According to ML-DFT-r2SCAN, LaPd₃Cu₉ [C2/c, #15] has an interband contribution to ε_2 at 5 eV of 5.67.